Machine-learning estimates, not calculations

{"formula": "monoclinic ZrO2", "sg": "P21/c", "case": "tellurium substituting for oxygen adjacent to lithium substituting for zirconium", "xc": "estimated HSE06 hybrid DFT", "complex binding energy (energy cost of separating the pair) for (Li_{Zr}–Te_{O})′′′ formed from Li_{Zr}′′′ + Te_{O}^{×} [eV]": 1.4}